Values estimated by a neural network.

* PuTlCdF9 (Pmn21): ML-r²SCAN hole mass 11 m_e
* Gd$_2$IrO$_6$ (P2$_1$2$_1$2$_1$): ML-r²SCAN hole mass 14 m_e
* C$_{10}$H$_8$O$_4$Ir$_6$ (P-1): ML-r²SCAN+rVV10 hole mass 2.2 m_e
* SrGa$_4$Se$_7$ (Pc): ML-r²SCAN+rVV10 hole mass 1.4 m_e
* C$_{18}$H$_{22}$Cl$_4$N$_{10}$O$_3$Os$_2$ (C2/m): ML-r²SCAN+rVV10 hole mass 12 m_e
* C$_{17}$H$_{10}$ClF$_4$As$_3$ (P-1): ML-r²SCAN+rVV10 hole mass 7 m_e
* Sc$_3$AlTe$_6$ (Cmc2$_1$): ML-r²SCAN+rVV10 hole mass 0.5 m_e
* Ba$_2$SiF$_8$ (C2/m): ML-r²SCAN hole mass 8 m_e
* Be$_2$In$_3$Si$_{11}$N$_{19}$ (Imm2): ML-r²SCAN hole mass 2.0 m_e
* GdYCu2O4 (P-3m1): ML-r²SCAN hole mass 5 m_e
* Rb$_2$UNpS$_6$ (Fm-3m): ML-r²SCAN+rVV10 hole mass 0.8 m_e
* KLuMgSe$_3$ (Cmcm): ML-r²SCAN+rVV10 hole mass 0.9 m_e